Output of a DFT surrogate for materials that may not exist.

ML-DD-r2SCANH with spin-orbit coupling run on Na3LuY2(Sn2S6)3 (space group P21) finished: estimated electronic band gap = 2.96 eV
ML-DFT-HSE06 run on yttrium indium nitride (Y2InN3) (space group Immm) finished: estimated electronic band gap = 2.17 eV